# Approximate values from a learned model for real and hypothetical materials (not first-principles results)

When orthorhombic Ba2Ca5Ag2Ge2Bi2 (Cccm, orthorhombic) is calculated with ML-DFT-r2SCAN (remark: without LO-TO splitting), the highest-frequency Γ mode without LO–TO splitting is 228 cm-1.

We ran ML-DFT-r2SCAN on tetragonal RbLiZnO2 (I-4m2, tetragonal) (remark: without LO-TO splitting) and found that its highest-frequency Γ mode without LO–TO splitting is 567 cm-1.

When orthorhombic Hf7WO16 (Pca21, orthorhombic) is calculated with ML-DFT-r2SCAN (remark: without LO-TO splitting), the highest-frequency Γ mode without LO–TO splitting is 783 cm-1.

We ran ML-r²SCAN+U on monoclinic Rb5Mn2LuH12 (P21/c, monoclinic) (remark: without LO-TO splitting) and found that its highest-frequency Γ mode without LO–TO splitting is 1631 cm-1.

We ran ML-DFT-r2SCAN on cubic ScIr3O (Pm-3m, cubic) (remark: without LO-TO splitting) and found that its highest-frequency Γ mode without LO–TO splitting is 412 cm-1.

We ran ML-DFT-r2SCAN on orthorhombic CuCa2WO6 (C2221, orthorhombic) (remark: without LO-TO splitting) and found that its highest-frequency Γ mode without LO–TO splitting is 860 cm-1.

We ran ML-PBE0 on orthorhombic CsPOS2 (Pnna, orthorhombic) (remark: without LO-TO splitting) and found that its highest-frequency Γ mode without LO–TO splitting is 1167 cm-1.

We ran ML-DFT-r2SCAN on cubic Na3(SeO4)F (P-43m, cubic) (remark: without LO-TO splitting) and found that its highest-frequency Γ mode without LO–TO splitting is 853 cm-1.

When monoclinic Ta7Se2S (C2/m, monoclinic) is calculated with ML-r²SCAN+rVV10 (remark: without LO-TO splitting), the highest-frequency Γ mode without LO–TO splitting is 313 cm-1.

When tetragonal Sr3CrO5 (I4/mcm, tetragonal) is calculated with ML-PBEsol+U (remark: without LO-TO splitting), the highest-frequency Γ mode without LO–TO splitting is 791 cm-1.

When Ca3Lu2Si3O12 (Ia-3d) is calculated with ML-DFT-r2SCAN (remark: without LO-TO splitting), the highest-frequency Γ mode without LO–TO splitting is 977 cm-1.

We ran ML-DFT-r2SCAN on monoclinic BaAc2Th3O10 (P21/m, monoclinic) (remark: without LO-TO splitting) and found that its highest-frequency Γ mode without LO–TO splitting is 608 cm-1.

We ran ML-DFT-r2SCAN on triclinic TiHf5O12 (P1, triclinic) (remark: without LO-TO splitting) and found that its highest-frequency Γ mode without LO–TO splitting is 778 cm-1.

When Li2HfMoO6 (Pc) is calculated with ML-DFT-r2SCAN (remark: without LO-TO splitting), the highest-frequency Γ mode without LO–TO splitting is 879 cm-1.

We ran ML-DFT-HSE06 on orthorhombic Ho2MgHfO6 (Pca21, orthorhombic) (remark: without LO-TO splitting) and found that its highest-frequency Γ mode without LO–TO splitting is 715 cm-1.

We ran ML-DFT-r2SCAN on SrGeRuO5 (C2/c) (remark: without LO-TO splitting) and found that its highest-frequency Γ mode without LO–TO splitting is 822 cm-1.

We ran ML-r²SCAN+U on GdScSe3 (Pnma) (remark: without LO-TO splitting) and found that its highest-frequency Γ mode without LO–TO splitting is 275 cm-1.

We ran ML-PBEsol+U on orthorhombic Ra3W2O7 (Fmmm, orthorhombic) (remark: without LO-TO splitting) and found that its highest-frequency Γ mode without LO–TO splitting is 679 cm-1.

We ran ML-DFT-r2SCAN on Cd3In2Hg6Te9WSe3 (P4/mmm) (remark: without LO-TO splitting) and found that its highest-frequency Γ mode without LO–TO splitting is 201 cm-1.

We ran ML-DFT-HSE06 on tetragonal LuAl3O6 (P42/nmc, tetragonal) (remark: without LO-TO splitting) and found that its highest-frequency Γ mode without LO–TO splitting is 880 cm-1.

We ran ML-r²SCAN+rVV10 on rhombohedral Cs4Na6Ge2Se9 (R3, rhombohedral) (remark: without LO-TO splitting) and found that its highest-frequency Γ mode without LO–TO splitting is 279 cm-1.

When KReO4 (P-3) is calculated with ML-DFT-r2SCAN (remark: without LO-TO splitting), the highest-frequency Γ mode without LO–TO splitting is 990 cm-1.

We ran ML-DFT-r2SCAN on hexagonal Ca3Mg2Ag3 (P63/mcm, hexagonal) (remark: without LO-TO splitting) and found that its highest-frequency Γ mode without LO–TO splitting is 244 cm-1.

We ran ML-r²SCAN+rVV10 on orthorhombic FeSnGe2Te2S2 (Pmc21, orthorhombic) (remark: without LO-TO splitting) and found that its highest-frequency Γ mode without LO–TO splitting is 321 cm-1.

We ran ML-r²SCAN+rVV10 on orthorhombic PrIn2Cl5 (Pnma, orthorhombic) (remark: without LO-TO splitting) and found that its highest-frequency Γ mode without LO–TO splitting is 242 cm-1.

When monoclinic SrLa2CoO6 (P21, monoclinic) is calculated with ML-r²SCAN+U (remark: without LO-TO splitting), the highest-frequency Γ mode without LO–TO splitting is 638 cm-1.

When rhombohedral Ti2ON (R-3m, rhombohedral) is calculated with ML-DFT-r2SCAN (remark: without LO-TO splitting), the highest-frequency Γ mode without LO–TO splitting is 582 cm-1.

When triclinic PdIn2Se4 (P-1, triclinic) is calculated with ML-DFT-r2SCAN (remark: without LO-TO splitting), the highest-frequency Γ mode without LO–TO splitting is 233 cm-1.

We ran ML-r²SCAN+U+rVV10 on rhombohedral CoCl2 (R-3m, rhombohedral) (remark: without LO-TO splitting) and found that its highest-frequency Γ mode without LO–TO splitting is 274 cm-1.

We ran ML-r²SCAN+U on corundum-type Co4Nb2O9 (remark: without LO-TO splitting) and found that its highest-frequency Γ mode without LO–TO splitting is 768 cm-1.

We ran ML-DFT-r2SCAN on tetragonal YMg2Ga3S8 (I-42d, tetragonal) (remark: without LO-TO splitting) and found that its highest-frequency Γ mode without LO–TO splitting is 401 cm-1.

We ran ML-r²SCAN+U on tetragonal Ni7SnAs2O15 (P42nm, tetragonal) (remark: without LO-TO splitting) and found that its highest-frequency Γ mode without LO–TO splitting is 751 cm-1.